We used a machine-learned model to estimate what the named method would give for every value below; these are not calculations or measurements. Some random noise has been added.

For the complex binding energy (sum of the two neutral formation energies minus that of the neutral pair) of a pair of adjacent defects in monolayer WS2 comprising an added tungsten atom on top of the layer and one niobium atom in place of a host W atom, ML-HSE06 hybrid DFT yields 1.5 eV.
ML-HSE06 hybrid DFT predicts the Eb (> 0 is attractive) for neutral pair from neutral constituents for the W-C pair (W(Si)–Cᵢ) in zinc-blende Si₀.₅Ge₀.₅ (long-range-ordered alloy) to be about 2.8 eV.
Result for the Pt(001)/PdCoO2(01-12) (delafossite structure) boundary decorated with a sheet density of 2.9e14 boron atoms per cm² (remark: not checked against measurements), ML-r2SCAN meta-GGA level, film-substrate work of separation (including relaxation, with the impurity remaining on the surface where it is more stable): about 1.88 J/m2.
What does ML-HSE06 hybrid DFT give for the Eb for neutral defects (positive means attraction) of the Hf-Ag pair (Hf_{i}–Ag_{i}) in 2H-molybdenum disulfide? 0.6 eV.
Checked the ML-r2SCAN meta-GGA segregation energy (final minus initial energy as the dopant leaves the semiconductor interior for the best interface site) for the Sc2O3/Si3Ge(001) heterointerface hosting carbon at an interstitial site (remark: an idealized interface; a learned potential made the glass) and got -1.3 eV.
For Bi(0001) on YB6(111) (calcium hexaboride structure) with 13.0 phosphorus atoms per square nanometre trapped beneath the film (remark: this method has passed no lab check, and failed one on pairs that react), the work of separation (relaxed, with the impurity staying on whichever surface gives the lower energy) expected from ML-r2SCAN+rVV10 is 0.6 J/m2.
[ML-r2SCAN meta-GGA] The segregation energy (dopant energy at the best interface site minus that inside the semiconductor) for an interface between Ti5Sn3 (relaxed from COD 1541129) and Si(001) containing substitutional aluminum on the Si site (remark: an idealized interface) is -1.5 eV.
Question: For an interface between Lu3Si5 and Ge(001) containing the chlorine interstitial (remark: an idealized interface), what is the bulk-to-interface segregation energy in ML-r2SCAN meta-GGA? Answer: -4.2 eV.
Based on ML-HSE06 hybrid DFT, the total cluster binding energy for a vacancy whose nearest neighbours include one Ga and two Zn in diamond cubic Si (Fd3̄m) (remark: all defects neutral) is estimated at 4.8 eV.
The table lists the ML-r2SCAN meta-GGA work of separation (relaxed separated slabs minus the joined interface, per unit area, with the impurity on its preferred side) for the interface between Au(111) and ReO3(110) (rhenium trioxide structure) containing manganese impurities at 1.0e15 cm⁻² (remark: not checked against measurements) as 1.9 J/m2.
In ML-HSE06 hybrid DFT, the pairing energy for neutral pair from neutral constituents (positive if bound) associated with the complex formed by aluminum-site sodium and carbon at an interstitial site (Na_Al–Cᵢ) in θ-Al₂O₃ (C2/m, #12) is 3.9 eV.
For reference, the ML-HSE06 hybrid DFT binding energy E_b (neutral defects, isolated defects minus complex) for a Ti–Cu defect pair (Ti_Zn–Cu_i) in B4 OZn is 0.24 eV.
Entry for MgGa2O4(001) (spinel structure) covered first with hydrogen at a dose of 4.3e14 cm^-2 and then with Ru(0001) (remark: this method failed a lab check: a work of adhesion's change between two substrates): ML-r2SCAN+rVV10 impurity-modified work of separation = about 0.9 J/m2.
Note that the ML-HSE06 hybrid DFT pair binding energy (isolated defects minus complex) for neutral pair from neutral constituents for W_i-H_i in Ge (germanium) is 1.5 eV.
For tellurium on the Si sublattice in the interfacial region of TaMoN/Si(001) (remark: an idealized interface), the segregation energy at the ML-r2SCAN meta-GGA level of theory is -2.1 eV.
